Estimated by a model fitted to DFT

| Formula | Symmetry | Case | Theory | Result |
|---|---|---|---|---|
| cubic BN | - | Cl-Mg pair (Cl_{N}–Mg_{B}) | estimated hybrid DFT (HSE06) | pairing energy ((Cl_{N}-Mg_{B})⁺ from Cl_{N}²⁺ + Mg_{B}⁻, energy released on pairing) 2.13 eV |
| ordered Hf0.5Zr0.5O2 | Pc | vacancy-O pair (V_{Zr}–O_{i}), alloy in an ordered configuration | ML-hybrid DFT (HSE06) | pairing energy (neutral pair from neutral constituents, energy released on pairing) 2.2 eV |
| 4H-SiC | - | Mg-Pd pair (Mg_{C}–Pd_{Si}) | ML-predicted hybrid DFT (HSE06) | pairing energy (Fermi level in the middle of the gap, energy released on pairing) 1.78 eV |
| β-Si3N4 | P63/m | Zn on Si's site next to a vacancy of N | estimated hybrid DFT (HSE06) | pairing energy (neutral pair from neutral constituents, energy released on pairing) 4.82 eV |
| baddeleyite (ZrO2) | - | Ge-Si pair (Ge_{Zr}–Si_{Zr}) | ML-estimated hybrid DFT (HSE06) | pairing energy ((Ge_{Zr}-Si_{Zr})²⁺ from Ge_{Zr}⁺ + Si_{Zr}⁺, energy released on pairing) 0.43 eV |
| α-Al2O3 | R-3c | Zn on Al's site next to interstitial N | ML-hybrid DFT (HSE06) | pairing energy (Fermi level at the conduction band minimum, energy released on pairing) -0.37 eV |
| 2H-WS2 | P63/mmc | Nb-Re pair (Nb_{W}–Re_{W}) | estimated hybrid DFT (HSE06) | pairing energy ((Nb_{W}-Re_{W})⁰ from Nb_{W}⁻ + Re_{W}⁺, energy released on pairing) 0.43 eV |
| AlN | - | C-Na pair (C_{N}–Na_{Al}) | ML-hybrid DFT (HSE06) | pairing energy ((C_{N}-Na_{Al})²⁺ from C_{N}⁺ + Na_{Al}⁺, energy released on pairing) 3.8 eV |
| bixbyite Sc2O3 | - | La-Nb pair (La_{Sc}–Nb_{Sc}) | surrogate hybrid DFT (HSE06) | pairing energy ((La_{Sc}-Nb_{Sc})⁻ from La_{Sc}⁰ + Nb_{Sc}⁻, energy released on pairing) 0.33 eV |
| molybdenite (MoS2) | P63/mmc | Sr-Mo pair (Sr_{Mo}–Mo_{i}) | ML-predicted hybrid DFT (HSE06) | pairing energy ((Sr_{Mo}-Mo_{i})⁺ from Sr_{Mo}⁻ + Mo_{i}²⁺, energy released on pairing) 1.58 eV |
| ferroelectric orthorhombic HfO2 | - | Re-Sr pair (Re_{Hf}–Sr_{Hf}) | ML-hybrid DFT (HSE06) | pairing energy (neutral pair from neutral constituents, energy released on pairing) 5.14 eV |
| GaP | - | K-N pair (K_{i}–N_{i}) | surrogate hybrid DFT (HSE06) | pairing energy ((K_{i}-N_{i})⁺ from K_{i}⁺ + N_{i}⁰, energy released on pairing) 0.4 eV |
| α-quartz SiO2 | - | Br-Zr pair (Br_{O}–Zr_{Si}) | ML-estimated hybrid DFT (HSE06) | pairing energy ((Br_{O}-Zr_{Si})²⁺ from Br_{O}⁺ + Zr_{Si}⁰ + h⁺, energy released on pairing) 1.04 eV |
| diamond (C) | - | Li-O pair (Li_{i}–O_{i}) | estimated hybrid DFT (HSE06) | pairing energy ((Li_{i}-O_{i})⁺ from Li_{i}⁺ + O_{i}⁰, energy released on pairing) 1.48 eV |
| cubic Y2O3 | - | Ta-H pair (Ta_{Y}–H_{i}) | ML-estimated hybrid DFT (HSE06) | pairing energy ((Ta_{Y}-H_{i})³⁺ from Ta_{Y}²⁺ + H_{i}⁺, energy released on pairing) -0.25 eV |
| cassiterite (SnO2) | - | Br-Cl pair (Br_{O}–Cl_{i}) | surrogate hybrid DFT (HSE06) | pairing energy ((Br_{O}-Cl_{i})²⁺ from Br_{O}⁺ + Cl_{i}⁺, energy released on pairing) -0.26 eV |